Surrogate-model predictions

β-gallium oxide (space group C2/m), Br–N complex (Br_O–N_O) | ML-predicted HSE | pairing energy (energy cost of separating the pair) for Br_O[+1] + N_O[+3] → (Br_O–N_O)[+4]: -1.36 eV